Learned estimates of DFT results for possibly hypothetical materials.

ML-r2SCAN predicts that orthorhombic Ga6Pd7Zr4 (Cmcm, no. 63) has an estimated band gap of 0.00 eV. ML-r2SCAN+rVV10 gives the Co (0001)/BaO-terminated BaSnO3 (001) interface (remark: this method failed a lab check) a work of separation of 0.87 J/m². an ML model of a dielectric-dependent hybrid+SOC predicts that the β-Al0.75Ga1.25O3/β-Al0.25In0.5Ga1.25O3 interface (substrate: β-Al1.25Ga0.75O3(010)) (remark: this method failed a lab check) has an electron barrier from the first layer into the second of -1.24 eV. ML-r2SCAN+rVV10 predicts that the (210) surface of InAl7Sb8 (F-43m) has a surface energy of 0.89 J/m2.